These calculated values have been blurred a little, so none is exact

We ran approximate HSE06 hybrid DFT on a fluorine dopant on an oxygen site next to a titanium dopant on an aluminum site in sapphire (Al$_2$O$_3$) and found that its binding energy of the complex (positive if bound) for ($\mathrm{F_{O}}$-$\mathrm{Ti_{Al}}$)′′ formed from $\mathrm{F_{O}}$′ + $\mathrm{Ti_{Al}}$′ is 1.07 eV.
We ran approximate HSE06 hybrid DFT on a tin dopant on an indium site next to the hydrogen interstitial in c-In$_2$O$_3$ and found that its binding energy of the complex (positive if bound) for ($\mathrm{Sn_{In}}$-$\mathrm{H_{i}}$)$^{••}$ formed from $\mathrm{Sn_{In}}^{•}$ + $\mathrm{H_{i}}^{•}$ is -0.43 eV.
We ran approximate HSE06 hybrid DFT on a silicon dopant on a hafnium site next to an yttrium dopant on a hafnium site in monoclinic HfO$_2$ (remark: some electrons of Si_Hf–Y_Hf(-3) may be the host's own; some electrons of Si_Hf(-2) may be the host's own) and found that its binding energy of the complex (positive if bound) for ($\mathrm{Si_{Hf}}$-$\mathrm{Y_{Hf}}$)′′′ formed from $\mathrm{Si_{Hf}}$′′ + $\mathrm{Y_{Hf}}$′ is -0.23 eV.
When C on N's site next to a vacancy of N in wurtzite GaN (P63mc) is calculated with approximate HSE06 hybrid DFT, the binding energy of the complex (positive if bound) for ($\mathrm{C_{N}}$-$\mathrm{Va_{N}}$)$^{×}$ formed from $\mathrm{C_{N}}$′ + $\mathrm{Va_{N}}^{•}$ is 0.65 eV.
We ran approximate HSE06 hybrid DFT on a gallium dopant on an aluminum site next to a zirconium dopant on an aluminum site in wurtzite AlN (P6$_3$mc) and found that its binding energy of the complex (positive if bound) for ($\mathrm{Ga_{Al}}$-$\mathrm{Zr_{Al}}$)$^{•}$ formed from $\mathrm{Ga_{Al}}^{×}$ + $\mathrm{Zr_{Al}}^{•}$ is -0.18 eV.
When a titanium dopant on a hafnium site next to a vacant silicon site in HfSiO$_4$ (I4$_1$/amd) is calculated with approximate HSE06 hybrid DFT (remark: Ti_Hf–v_Si(-4) may not be converged; Ti_Hf–v_Si can rearrange into a lower defect; v_Si(-4) may not be converged; v_Si can rearrange into a lower defect), the binding energy of the complex (positive if bound) for ($\mathrm{Ti_{Hf}}$-$\mathrm{Va_{Si}}$)′′′′ formed from $\mathrm{Ti_{Hf}}^{×}$ + $\mathrm{Va_{Si}}$′′′′ is 1.2 eV.
When a carbon dopant on an oxygen site next to a nitrogen dopant on an oxygen site in HfZrO$_4$ (Pc) (chemically ordered alloy) is calculated with approximate HSE06 hybrid DFT (remark: the host may rearrange around C_O–N_O(+7); C_O–N_O(+7) may not be converged; the host may rearrange around C_O(+6); C_O(+6) may not be converged; the host may rearrange around N_O(+7); N_O(+7) may not be converged; a level of C_O–N_O may be missing), the binding energy of the complex (positive if bound) for Fermi level at the host's own trapped hole's level is -4.21 eV.
We ran approximate HSE06 hybrid DFT on a magnesium dopant on a zirconium site next to an yttrium dopant on a zirconium site in m-ZrO$_2$ and found that its binding energy of the complex (positive if bound) for Fermi level in the middle of the gap is 0.02 eV.